Machine-learning estimates, not calculations

Within estimated r2SCAN+rVV10, cubic sodium(100) deposited on cubic ZrRh3(100) is found to have a work of separation of 1.5 J/m².